Estimates for ideal, clean interfaces

PbZrO3(001) [Pbam]/BaTiO3(100) [Amm2] interface by surrogate r2SCAN+rVV10 → work of separation (WoS) 2.5 J m-2